- Pd4MgAg (space group Pbam): ML-r2SCAN meta-GGA unscreened plasma energy (minimum over polarisation directions) 4.4 eV